Surrogate-model predictions

Formula; Symmetry; System; Method; Remark; Result
monoclinic ZrO2; P21/c; W replacing a Zr atom next to a Cr interstitial; surrogate HSE06; shallow levels aren't counted; ε(+3/+2) referenced to the valence band edge 2.58 eV
ferroelectric orthorhombic HfO2; -; Re substituting for Hf in the first coordination shell of Zr at a site normally held by Hf; ML-estimated HSE06; shallow levels aren't counted; (+1/0) level measured from the valence band maximum 3.89 eV
zinc-blende GaAs; -; single H interstitial directly beside substitutional Al on the Ga site; ML-HSE06; shallow levels aren't counted; ε(+1/-1) referenced to the valence band edge 0.83 eV
4H-SiC; -; B_Si-Co_i complex; ML-predicted HSE06; shallow levels aren't counted; thermodynamic +1/0 level above the valence band 1.38 eV
bulk hexagonal BN; -; V_N vacancy beside indium on the boron site; ML-predicted HSE06; shallow levels aren't counted; E(0/-1) − E_VBM 3.79 eV
alpha-Al2O3; R-3c; one B atom in place of a host Al atom paired with one Be atom in place of a host Al atom at nearest-neighbour distance; ML-predicted HSE06; shallow levels aren't counted; energy of the -1/-3 transition above the valence band top 7.69 eV
wurtzite AlN; P63mc; complex of As on the N site and Cl substituting for N; ML-estimated HSE06; shallow levels aren't counted; position of the +2/0 level above the VBM 4.66 eV
2H-WS2; P63/mmc; single Cu atom replacing W and an extra F atom between lattice sites on neighbouring sites; surrogate HSE06; shallow levels aren't counted; transition level above valence band (-1/-2) 0.6 eV
wurtzite GaN; P63mc; Sr on Ga's site next to interstitial F; surrogate HSE06; shallow levels aren't counted; location of ε(-1/-2) above the valence band edge 1.35 eV
bixbyite In2O3; -; complex of a Fe atom occupying an In site and substitutional Li on the In sublattice; ML-HSE06; shallow levels aren't counted; transition level above valence band (+1/0) 0.7 eV
anatase TiO2; I41/amd; interstitial C next to interstitial H; ML-HSE06; shallow levels aren't counted; +5/+3 level, VBM-referenced 2.78 eV
HfZrO4; Pc; Al on Zr's site next to W on Hf's site, an ordered alloy; ML-estimated HSE06; shallow levels aren't counted; +2/+1 thermodynamic level (from VBM) 0.68 eV
β-Ga2O3; C2/m; Ag occupying one Ga site with a single Mo atom replacing Ga as its nearest neighbour; ML-HSE06; shallow levels aren't counted; ε(-1/-2) referenced to the valence band edge 3.96 eV
zinc-blende GaSb; F-43m; Cl on Sb's site next to interstitial vanadium (V, which isn't a vacancy); surrogate DFT-HSE06; shallow levels aren't counted; trap level Et − Ev (0/-) 0.74 eV
rock-salt MgO; -; Zn occupying one Mg site with an extra Li atom between lattice sites as its nearest neighbour; surrogate HSE06; shallow levels aren't counted; +2/+1 level relative to the VBM 0.49 eV
tetragonal rutile SnO2; -; nearest-neighbour configuration of one N atom in place of a host O atom and the Sr_Sn substitutional defect; ML-predicted HSE06; shallow levels aren't counted; transition level above valence band (+3/+2) 1.14 eV
InGaZnO4; P2/m; B on Zn's site next to a vacancy of In, an ordered alloy; ML-predicted HSE06; shallow levels aren't counted; thermodynamic charge transition level (+1/-1) from the valence band 1.07 eV
hexagonal La2O3; -; N on the O sublattice and C occupying one La site side by side; ML-HSE06; shallow levels aren't counted; transition level above valence band (-2/-4) 4.33 eV
zinc-blende InP; -; complex of a Ca atom occupying an In site and P substituting for In; ML-HSE06; shallow levels aren't counted; transition level above valence band (+1/0) 1.25 eV
diamond cubic Si; Fd-3m; interstitial Li next to interstitial Li; ML-HSE06; shallow levels aren't counted; thermodynamic +2/0 level above the valence band 0.96 eV
low quartz (SiO2); -; C on Si's site next to interstitial Fe; ML-predicted HSE06; shallow levels aren't counted; transition level above valence band (0/-1) 6.59 eV
sinoite (Si2N2O); -; I on the O site paired with Se in place of one O atom; ML-predicted HSE06; shallow levels aren't counted; transition level above valence band (+3/+2) 0.11 eV